formula & method & remark & ΔE$_f$ [eV per atom] \\
\hline
Ge$_{15}$Sb$_{11}$Se$_{21}$S$_{53}$ glass & ML-r²SCAN+D3 & a learned potential made the glass & -0.14 \\
amorphous As40Ga20Te40 & ML-r²SCAN+D3 & a learned potential made the glass & -0.06 \\